ML estimates

[ML-r²SCAN] La2OS2 (Cmc21): hole mass = 1.6 m_e